ML estimates for known or invented materials (not first-principles results):

| Compound | Symmetry | Case | Method | Remark | Result |
|---|---|---|---|---|---|
| ZrTi₂N₂ | Immm | neutral N-site vacancy (V_N), N-rich | ML-r²SCAN | - | ΔEf 4.33 eV |
| BaTi₀.₅Zr₀.₅O₃/Ag₀.₅K₀.₅TaO₃ interface, pseudomorphic on K₀.₅Na₀.₅Ta₀.₅Nb₀.₅O₃(001) | - | - | an ML model of a dielectric-dependent hybrid+SOC | this method failed a lab check | valence band lineup (BaZr₀.₅Ti₀.₅O₃ measured from K₀.₅Ag₀.₅TaO₃) -0.22 eV |
| KLiAuSbS4 | P-421m | (001) surface | ML-r²SCAN+rVV10 | - | valence band maximum below the vacuum level 5.20 eV |
| Ca₃Zn₂FeSi₆ | Pmmm | - | ML-r²SCAN | - | heat of formation -0.34 eV/atom |
| tetragonal TiH₂(101) covered by tetragonal Pd₄S(001), fit 2 | - | - | ML-r²SCAN+rVV10 | this method failed a lab check | ideal work of separation (W_sep) 3.20 J m⁻² |
| HgSc₂Se₄ | P2₁/c | - | ML-r²SCAN | - | heat of formation -1.41 eV/atom |
| Mg₈Sr₁₅CrO₃₂ | R-3m | - | ML-PBE0 | - | heat of formation -2.47 eV/atom |
| Tl₂NpPuS₄ | P2/m | - | ML-r²SCAN+rVV10 | - | hole effective mass mp* 1.39 m₀ |
| a-Sn₀.₀₉Ga₀.₀₇Sb₀.₆₈S₀.₁₆ | - | - | ML-r²SCAN with HSE06's shift | a learned potential made the glass; this method failed a lab check | estimated Tauc band gap 0.27 eV |
| Hf₂Tc₉SnPb₁₂O₃₆ | I4mm | - | ML-HSE06 | - | ε_inf 6.69 |
| Tl₂MoO₆ | P2/c | - | ML-r²SCAN+U | - | modulus of rigidity 34.4 GPa |
| a-Nb₀.₆₆In₀.₃₄O₂.₁₆ | - | - | ML-r²SCAN | a learned potential made the glass | ε(0) 20.4 |
| Mg₂ZnGa₃ | Fmmm | - | ML-r²SCAN | - | heat of formation -0.11 eV/atom |
| ZrPd₃ in contact with Si(001), with Ge segregated at the interface | - | - | ML-r²SCAN with HSE06 band edges | this method failed a lab check | barrier height ΦBn 0.51 eV |
| rhombohedral ZnGeO₃(0001)/hexagonal GaN(10-10) junction | - | - | ML-r²SCAN+rVV10 with HSE06 band edges | - | valence band lineup (ZnGeO₃ measured from GaN) -1.71 eV |
| YFeZn4 | F-43m | - | ML-HSE06 | - | estimated band gap Eg 0.00 eV |
| β-Al₀.₂₅In₀.₂₅Ga₁.₅O₃/β-Ga₀.₇₅Al₁.₂₅O₃ interface, pseudomorphic on β-Ga₂O₃(−201) | - | - | an ML model of a dielectric-dependent hybrid+SOC | this method failed a lab check | valence band lineup (β-Al₀.₂₅In₀.₂₅Ga₁.₅O₃ measured from β-Al₁.₂₅Ga₀.₇₅O₃) 0.40 eV |
| RaSrCaSeO₆ | F-43m | - | ML-r²SCAN | - | heat of formation -2.31 eV/atom |
| crystalline Sr/SiO₂ gate stack | - | - | ML-r²SCAN | a learned potential made the glass | rigid work of separation 3.29 J m⁻² |
| Na₂Cu₄S₃ | C2/m | - | ML-HSE06 | - | estimated band gap Eg 0.66 eV |
| Y5BiSe5 | C2/m | - | ML-r²SCAN+rVV10 | - | heat of formation -1.95 eV/atom |
| amorphous Si53B47 oxynitride with 21% N | - | - | ML-r²SCAN+rVV10 | a learned potential made the glass | density 2.14 g/cm^3 |
| Fm-3m Pt(110) on P63/mmc MoS2(0001) | - | - | ML-r²SCAN+rVV10 with HSE06 band edges | this method failed a lab check | barrier height ΦBn 0.70 eV |
| K₃MnF₇ | P4/mbm | - | ML-r²SCAN+U and HSE06 | - | ε_inf 2.17 |
| amorphous SiO₂/HfO₂ with a mixed-oxide dipole layer (75% C, 25% Be) | - | - | ML-r²SCAN | a learned potential made the glass; this method failed a lab check; the HfO2 is largely crystalline | gate threshold voltage shift -0.365 V |
| face-centered cubic Pd | - | dilute Ge dopant | ML-r²SCAN | - | solution enthalpy referenced to the pure solute element -1.45 eV |
| amorphous In49Sb22Zn17Sn12 oxide | - | - | ML-r²SCAN | a learned potential made the glass | ε(0) 15.4 |
| VFeTe₄ homobilayer | - | - | ML-r²SCAN+rVV10 | this method failed a lab check | work of adhesion (Wad) 0.370 J m⁻² |
| amorphous Ge73Ta15La12 oxynitride with 18% N | - | - | ML-HSE06 | a learned potential made the glass | estimated E_gap (incl. tail states) 3.91 eV |
| Pt3Sr on amorphous ZrO2 | - | - | ML-r²SCAN | a learned potential made the glass; this method failed a lab check | effective work function 4.00 eV |
| CoSn₂ in contact with AlGaN₂(000-1) | - | - | ML-r²SCAN with HSE06 band edges | this method failed a lab check | barrier height ΦBn 2.51 eV |
| CoIrZnMg | F-43m | - | ML-r²SCAN | - | plasma energy ħω_p 4.97 eV |